Crystal; Symmetry; Functional; Remark; Highest phonon wavenumber at q = 0 (without LO–TO splitting) [cm^-1]
BaNiF4; Cmc21; ML-r2SCAN+U; without LO-TO splitting; 504
NpF3; P63/m; ML-r2SCAN+rVV10; without LO-TO splitting; 430
AlNiN; Pnma; ML-r²SCAN; without LO-TO splitting; 799
Sr2TaN3; C2/c; ML-r²SCAN; without LO-TO splitting; 923
Y2Cu(SeO3)4; P21/c; ML-r²SCAN; without LO-TO splitting; 879
La3Si4BC2SO21; P-1; ML-r²SCAN; without LO-TO splitting; 1655
beta-LiGaO2; -; ML-r²SCAN; without LO-TO splitting; 713
Ta9Mn24Fe2IrW4; P-6; ML-r²SCAN; without LO-TO splitting; 354
SrSiWO6; P312; ML-r²SCAN; without LO-TO splitting; 849
Pb3InSbS7; P1; ML-r²SCAN; without LO-TO splitting; 352
RuMn2CrF8; Cmmm; ML-r2SCAN+U; without LO-TO splitting; 525
AgHg2AlSe4; I-42m; ML-r2SCAN+rVV10; without LO-TO splitting; 356
ZnGa5Cr6Nb3O24; Cm; ML-r²SCAN; without LO-TO splitting; 795
LaAsO4; P-43m; ML-r²SCAN; without LO-TO splitting; 844
Sr5LuN5; Pbcm; ML-r²SCAN; without LO-TO splitting; 687
Mg5Co10Si16; F-43m; ML-r²SCAN; without LO-TO splitting; 476
K3AuSe13; P2/c; ML-r2SCAN+rVV10; without LO-TO splitting; 278
NaNiAsO4; Pc; ML-r2SCAN+U; without LO-TO splitting; 877
Na2Ba6Hf16O39; C2/m; ML-r2SCANh; without LO-TO splitting; 846
Ti3HfO8; P2/m; ML-r2SCANh; without LO-TO splitting; 819
Sr2ZnScO5; Cmc21; ML-r²SCAN; without LO-TO splitting; 590
ErCuO2; P63/mmc; ML-r2SCAN+U; without LO-TO splitting; 736
Ge8Te7Se; P42/ncm; ML-r2SCAN+rVV10; without LO-TO splitting; 174
AcLa7Ge8Sb21Te3; P-1; ML-r2SCAN+rVV10; without LO-TO splitting; 221
CeNiSb; I4/m; ML-r²SCAN; without LO-TO splitting; 190
BaLi35P7PdS8; P4/nmm; ML-r2SCAN+U+rVV10; without LO-TO splitting; 533
Y3NTe3; Pnma; ML-r²SCAN; without LO-TO splitting; 569
Tl3In3GePb6Se14; P21212; ML-r2SCAN+rVV10; without LO-TO splitting; 228
Sc20Ti2Ag9Pd3Pt6; Imm2; ML-r²SCAN; without LO-TO splitting; 268
MgTiNi2PoGeO10; C2; ML-r2SCANh; without LO-TO splitting; 738
CuGa2AsTe2; Cmc21; ML-r2SCAN+rVV10; without LO-TO splitting; 256
Mg2Zn3Sb10F60; Pc; ML-r2SCAN+rVV10; without LO-TO splitting; 745